{"formula": "cubic Sr3LaSc2Ta2O12", "sg": "Pn-3m", "case": "neutral V(O), O-rich", "xc": "ML-r²SCAN", "formation energy [eV]": 6.71}
{"formula": "Si0.73Zr0.2Pb0.07O1.93 glass", "xc": "ML-r2SCAN+rVV10", "remark": "a learned potential made the glass", "elastic modulus (E) [GPa]": 64}
{"formula": "monoclinic K2YAcS4", "sg": "P2/m", "xc": "ML-r2SCAN+rVV10", "electron effective mass m* [m0]": 0.64}
{"formula": "monoclinic Nd2Al4S3O6", "sg": "C2/m", "xc": "ML-r²SCAN", "K_0 [GPa]": 117}
{"formula": "orthorhombic Zr2AlB2", "sg": "Cmmm", "case": "migration of the B vacancy, path: the easiest", "xc": "ML-r2SCAN on a learned potential's paths", "E_m [eV]": 1.72}
{"formula": "BeO(0001)A/Sr3P4(100) junction", "xc": "ML-r2SCAN+rVV10", "remark": "this method failed a lab check", "separation work [J/m²]": 1.33}
{"formula": "HfSi2(010)/BeTe(110) junction", "xc": "ML-r2SCAN+rVV10", "remark": "this method failed a lab check", "separation work [J/m²]": 1.34}
{"formula": "monoclinic C5H5CuIN3O2", "sg": "P21/c", "xc": "ML-r2SCAN+rVV10", "ΔH_f [eV atom⁻¹]": -0.20}
{"formula": "junction between Ga0.25Al0.75As and AlSb on a (110) In0.49Ga0.51As substrate", "xc": "ML-HSE06 with spin–orbit coupling", "remark": "this method failed a lab check", "ΔE_v (Al0.75Ga0.25As relative to AlSb) [eV]": -0.85}
{"formula": "Tb10Zr4Ge3B6O38", "sg": "P1", "xc": "ML-r²SCAN", "optical dielectric constant": 3.91}
{"formula": "Ti0.88Y0.09Bi0.03Ox glass", "xc": "ML-r²SCAN", "remark": "a learned potential made the glass", "low-frequency dielectric constant": 31.4}
{"formula": "triclinic C17Ca16V2O4Ru", "sg": "P-1", "xc": "ML-r2SCAN+rVV10", "electron effective mass m* [m0]": 2.46}
{"formula": "tetragonal Ca2GeO4", "sg": "I4/mmm", "case": "N(O)", "xc": "ML-r2SCAN with HSE06 band edges", "remark": "further charges may be stable", "(0/-) defect level above the top of the valence band [eV]": 1.97}
{"formula": "tetragonal Mg3BN3", "sg": "P4/mmm", "case": "S(N)", "xc": "an ML model of the study of a defect (r2SCAN, against HSE06's band edges, with one trapped carrier's self-interaction removed)", "remark": "further charges may be stable", "formation energy of the defect with the Fermi level at mid-gap, under growth conditions that favour it [eV]": 0.79}
{"formula": "tetragonal LaAuGa3", "sg": "I4mm", "xc": "ML-r2SCAN+rVV10", "estimated bandgap energy [eV]": 0.00}
{"formula": "2L-AgSeSO3F3", "xc": "ML-r2SCAN+rVV10", "remark": "this method failed a lab check", "interfacial work of separation [J/m²]": 0.211}
{"formula": "amorphous S68Y21Mg11 oxynitride with 27% N", "xc": "ML-HSE06", "remark": "a learned potential made the glass", "estimated energy gap including band tails [eV]": 4.38}
{"formula": "AgTaO3/Ba0.5Sr0.5GeO3 on SrTiO3(001)", "xc": "an ML model of a dielectric-dependent hybrid with spin–orbit coupling", "remark": "this method failed a lab check", "ΔE_v (AgTaO3 relative to Ba0.5Sr0.5GeO3) [eV]": 0.27}
{"formula": "cubic Zn", "sg": "Fm-3m", "case": "iridium dissolved at low concentration", "xc": "ML-r²SCAN", "ΔH_sol (elemental solute reference) [eV]": -0.64}
{"formula": "triclinic C15H12O2S", "sg": "P-1", "case": "V(H)", "xc": "ML-r2SCAN with HSE06 band edges", "remark": "further charges may be stable", "(0/-) defect level above the top of the valence band [eV]": 2.87}
{"formula": "orthorhombic ScNbGaGe3", "sg": "Amm2", "xc": "ML-r²SCAN", "estimated bandgap energy [eV]": 0.00}
{"formula": "BiCd(OH)Te2·5H2O", "sg": "Cm", "xc": "ML-HSE06", "estimated bandgap energy [eV]": 1.74}
{"formula": "film of AgMg(110) on ZnF2(100) (rutile type)", "xc": "ML-r2SCAN+rVV10", "remark": "this method failed a lab check", "ideal work of separation (W_sep) [J/m²]": 1.30}
{"formula": "ZnAl2O4(100)/Zr3GeO8(001) junction", "xc": "ML-r2SCAN+rVV10", "remark": "this method failed a lab check", "separation work [J/m²]": 3.30}